# Predictions of a model fitted to DFT for known or invented materials (not calculations)

Hg₂CaSe₃S₂ in No. 122, at 300 kelvin by ML-r²SCAN → lattice thermal conductivity (c) 0.39 W/(m K)